Estimates, from a fitted model

# ML-estimated band gap [eV]; ML-estimated volume modulus [GPa]; ML-estimated melting temperature [K]; ML-estimated linear thermal expansion coefficient [10⁻⁶/K]
Cs$_{4}$GeBi$_{0.2}$P$_{3.8}$Se$_{12}$ 1.91 13.7 814 27.6
Cs3Bi0.5Sb1.5Br9 2.42 13.4 942 34.6
CrGe$_{2}$ 0.36 118 1200 17.8
orthorhombic KPr$_{2}$Ag$_{3}$Te$_{5}$ (Cmcm, no. 63) 1.23 35.4 1221 17.6
SrEuEr$_{2}$TeSe$_{4}$ 1.62 53 1772 11.9
Cs$_{4}$Mg$_{2}$NiS$_{2}$O$_{11}$ 4.22 39.7 1243 21.2
Al$_{0.93}$In$_{0.07}$As$_{0.75}$Sb$_{0.25}$ 1.74 69 1513 4.6
Er$_{0.74}$Y$_{0.26}$FeO$_{3}$ 1.99 183 1926 9.4
Ti$_{1.02}$Te$_{0.2}$S$_{1.8}$ 0.22 44.0 1425 17.0
Sb3.2As0.8Se3 0.74 42.5 802 17.2
RbCd$_{4}$In$_{5}$S$_{12}$ 2.34 47.2 1222 11.0
Ti$_{0.95}$Si$_{0.05}$O$_{2}$ 3.28 200 1936 7.1
Nb$_{2}$S$_{0.1}$O$_{4.9}$ 3.19 140 1708 3.7
LiAlTiS$_{4}$ 1.52 57 1193 17.2
Rb$_{2.85}$K$_{0.15}$LaCl$_{6}$ 6.41 15.5 984 29.8
SrGa4S7 3.56 44.5 1346 10.1
Zn0.94Ni0.06O 3.30 143 2004 5.3
La$_{3}$LiS$_{6}$ 2.28 62 1667 14.8
Rb$_{4}$As$_{3}$Pd$_{3}$S$_{12}$ 1.67 16.4 835 29.6
Rb$_{3}$As$_{0.6}$Bi$_{1.4}$Cl$_{9}$ 2.77 16.5 840 33.5
Cu3O8Ta2 2.53 89 1671 7.4
SnHg0.04Bi1.96Te4 0.20 33.8 855 19.1
Al0.49Ga0.51As 2.01 75 1524 5.5
LiRu$_{2}$Br$_{7}$ 1.31 16.1 621 26.0